Surrogate-model predictions for possibly hypothetical materials (not simulated directly):

When amorphous Si73La23Ir4 oxide is calculated with ML-r2SCAN+rVV10 (remark: a learned potential made the glass), the dens. is 3.55 g/cm^3.
We ran ML-r2SCAN+rVV10 with HSE06 band edges on Zn(0001) on BiOCl(001) (matlockite structure) and found that its Schottky barrier Φn is -0.02 eV.
We ran ML-DFT (r2SCAN) on the (131) surface of CoGe3 (space group Cmmm) and found that its work function is 4.53 eV.
We ran ML-r2SCAN+rVV10 on LaSe2 (space group P21/c) and found that its K0 is 70 GPa.
We ran ML-DFT (r2SCAN) on the In–Hf exchange defect in orthorhombic HfIn2O8Te (space group No. 65) (charge: 0) and found that its close anti-site pair energy is 0.32 eV.
When the AlP(110)/Si2N2O(100) heterointerface, lattice match 2 is calculated with ML-r2SCAN+rVV10 with HSE06 band edges, the valence band discontinuity ΔEv (positive if higher in AlP) is 1.46 eV.
We ran ML-HSE06 with spin–orbit coupling on the interface of In0.125Al0.75Ga0.125As with GaAsP (68.75% P), pseudomorphic on GaSb(001) (remark: this method failed a lab check) and found that its valence band discontinuity ΔEv (positive if higher in In0.125Al0.75Ga0.125As) is -0.33 eV.
We ran ML-r2SCAN+rVV10 on tetragonal In3Li3Sn5 (space group No. 111) and found that its ħω_p is 2.56 eV.
When the (100) surface of Sc7Zr2 (space group Immm) is calculated with ML-DFT (PBEsol), the surface energy σ is 1.36 J/m².
When the interface of SiSn (3.125% Sn) with SiGe (75% Ge), pseudomorphic on Si(110) is calculated with ML-HSE06 with spin–orbit coupling (remark: this method failed a lab check), the conduction band discontinuity ΔEc (positive if higher in Si0.25Ge0.75) is 0.15 eV.
We ran ML-r2SCAN with HSE06 band edges on a V3Sn contact on SiGe(001) (remark: this method failed a lab check) and found that its Schottky barrier Φn is 0.62 eV.
When a Mo2B contact on SiGe(001) is calculated with ML-DFT (r2SCAN), the interfacial energy γ is 1.37 J/m².
We ran ML-r2SCAN+rVV10 on a film of ZnAl2S4(110) on CsH(100) (remark: this method failed a lab check) and found that its work of separation per unit area is 0.32 J/m².
We ran ML-DFT (r2SCAN) on monoclinic ordered InTe0.25Se0.75 (space group No. 8) and found that its ΔHf is -0.59 eV atom⁻¹.
We ran an ML model of a dielectric-dependent hybrid with spin–orbit coupling on the interface of β-Al0.5In0.25Ga1.25O3 with β-Al0.5In0.5GaO3, pseudomorphic on β-Al0.75In0.25GaO3(010) (remark: this method failed a lab check) and found that its valence band discontinuity ΔEv (positive if higher in β-Al0.5In0.25Ga1.25O3) is -0.12 eV.
We ran ML-DFT (r2SCAN) on amorphous Te50Ti42Sr8 oxynitride with 34% N (remark: a learned potential made the glass) and found that its predicted band gap including tail states is 1.83 eV.
When monoclinic Ga6ScY (space group No. 10) is calculated with ML-DFT (r2SCAN), the predicted energy band gap is 0.00 eV.
We ran ML-r2SCAN with HSE06 band edges on a fluorine-for-oxygen substitution in monoclinic Gd2O6Se (space group No. 15) (remark: further charges may be stable) and found that its (+1/0) level relative to the valence band maximum is 3.44 eV.
We ran ML-DFT (r2SCAN) on a neutral Co vacancy in Hf9In3FeCo8 (space group P-1) (Co-rich) and found that its formation energy is 1.10 eV.
We ran ML-DFT (r2SCAN) on orthorhombic Ba3Ge2Pt2 (space group No. 71) and found that its bulk resistivity at room temperature is 100 μΩ·cm.
When a film of Pd(111) on Mg4Ta2O9(0001) is calculated with ML-r2SCAN+rVV10 (remark: this method failed a lab check), the work of separation per unit area is 1.01 J/m².
When rhombohedral BC4N7Sn (space group No. 148) is calculated with ML-hybrid DFT (HSE06), the predicted energy band gap is 4.08 eV.
When trigonal B2BaF8 (space group No. 164) is calculated with ML-r2SCAN+rVV10, the me* is 0.66 m_e.
We ran ML-DFT (r2SCAN) on MoAl12 (space group Im-3) and found that its ħω_p (r²SCAN) is 3.65 eV.
We ran ML-r2SCAN+rVV10 on the (001) surface plane of tetragonal Bi2ORa4 (space group No. 139) and found that its VBM depth below vacuum is 2.96 eV.
When orthorhombic LaSb4Ti3 (space group No. 69) is calculated with ML-r2SCAN+rVV10, the predicted energy band gap is 0.00 eV.
We ran ML-r2SCAN, quasi-harmonic to first order on tetragonal CaO12P4Rb2 (space group No. 82) and found that its direction-averaged linear expansion coefficient αL(300 K) computed with the r2SCAN functional is 15.5 ppm/K.
When the rhombohedral MoS2(0001)/GdNbO4(22-1) heterointerface is calculated with ML-r2SCAN+rVV10 with HSE06 band edges (remark: 4f levels left out), the valence band discontinuity ΔEv (positive if higher in MoS2) is 2.27 eV.
We ran ML-hybrid DFT (HSE06) on Cu2MnHfS4 (space group Pc) and found that its predicted energy band gap is 2.23 eV.
We ran ML-r2SCAN+U+rVV10 on tetragonal F12N2Si3Y2 (space group No. 122) and found that its K0 is 86 GPa.
When the (101) surface plane of orthorhombic As (space group No. 64) is calculated with ML-r2SCAN+rVV10, the work function is 4.78 eV.
We ran ML-hybrid DFT (HSE06) on orthorhombic K2O4S (space group No. 62) and found that its high-frequency dielectric constant is 2.24.